Approximate values from a learned model for real and hypothetical materials

With ML-r2SCAN meta-GGA, we obtain for Be4B on CdSe(0001) an interfacial energy γ of 0.78 J m-2.